A machine-learned model estimated all of the following values to approximate the stated functional; they are not calculations or measurements. Some random noise has been added.

Within ML-r2SCAN, the interface segregation energy (referenced to the dopant inside the semiconductor, negative if the best interface site attracts it) for an extra N atom between lattice sites placed at the Zn-on-Si(111) interface (remark: an idealized interface) comes to -0.99 eV.
For a substitutional B atom at the Si(111) face beneath a layer of Nb3Ir (remark: an idealized interface), the ML-r2SCAN segregation energy (final minus initial energy as the dopant leaves the semiconductor interior for the best interface site) is -0.78 eV.
Within ML-r2SCAN, the bulk-to-interface segregation energy for the Zn_Si substitutional defect at an interface site in the ErZn12/SiGe(110) stack (remark: an idealized interface) comes to -1.1 eV.
Note that the ML-r2SCAN bulk-to-interface segregation energy for an extra vanadium atom between lattice sites at the boundary between Si(110) and a film of Al (fcc) (remark: an idealized interface) is -3.09 eV.
Here the segregation energy (dopant energy at the best interface site minus that inside the semiconductor) for the Se_Si substitutional defect at the boundary between SiGe(001) and a film of WIr (relaxed from COD 1523681) (remark: an idealized interface) is given by ML-r2SCAN as -2.55 eV.
The value we adopt for the ML-r2SCAN bulk-to-interface segregation energy of TaAl3 (relaxed from COD 4312726) on Ge(110) with an interstitial O atom at the interface (remark: an idealized interface) is -4.2 eV.
